Properties predicted by machine learning for known or invented materials (not first-principles results).

Au (110) contact to ZrSe2 monolayer by ML-r²SCAN+rVV10 => unrelaxed work of adhesion 0.82 J m⁻²
Cu3Au (111) contact to MoS2 monolayer by ML-r²SCAN+rVV10 => unrelaxed work of adhesion 0.84 J m⁻²
Cu3Au (111) contact to GaS monolayer by ML-r²SCAN+rVV10 => unrelaxed work of adhesion 0.50 J m⁻²
Pd (110) contact to MoTe2 monolayer by ML-r²SCAN+rVV10 => unrelaxed work of adhesion 1.70 J m⁻²